* orthorhombic CuHg2InS4 (Pmn2_1), Sc-on-Cu substitution (ScCu), in the growth environment that most promotes this defect: ML-r2SCAN with HSE06 band edges (remark: further charges may be stable) formation energy with Fermi level in mid gap 0.40 eV
* MAX-phase Sc2GaC, C vacancy (V_C) diffusion, path: the easiest: ML-r2SCAN on a learned potential's paths migration barrier 2.02 eV
* tetragonal Sr3Sn2Pd8 (001) (I4/mmm): ML-r²SCAN surface energy 0.76 J/m2
* amorphous Mo71Ba17In12 oxide: ML-r2SCAN+rVV10 (remark: a learned potential made the glass) Young's modulus 41.9 GPa
* Ca2CrRhO6 (P21/c): ML-r²SCAN shear modulus 91 GPa
* Sc6MnBi2 (P-62m), neutral Sc vacancy, Sc-rich: ML-r²SCAN formation energy 1.54 eV
* Zr3Mn2Ni (P4/mmm): ML-r²SCAN plasma frequency 3.90 eV
* a-Ge–Sb–Te–Se (24 at.% Ge, 20 at.% Sb, 46 at.% Te and 10 at.% Se): ML-r2SCAN with HSE06's shift (remark: a learned potential made the glass; this method failed a lab check) estimated Tauc gap 0.58 eV
* Zr3Au on H-terminated diamond(111): ML-r2SCAN with HSE06 band edges (remark: this method failed a lab check) electron barrier 4.34 eV
* junction between GaAs and Ga0.75In0.25P, pseudomorphic on AlP(110): ML-HSE06 + spin-orbit coupling (remark: this method failed a lab check) electron barrier from the first layer into the second 0.08 eV
* tetragonal CrNb6O4 (I4mm): ML-r²SCAN estimated band gap 0.00 eV
* orthorhombic ordered ZnTe0.8S0.2 (Imm2): ML-r²SCAN electronic permittivity by r2SCAN 7.40